Output of a DFT surrogate (not first-principles results).

Calculations on glassy Si0.83La0.17OxNy (N/(N+O) = 0.2) with ML-r²SCAN (remark: a learned potential made the glass) yield a formation energy per atom of -2.62 eV per atom.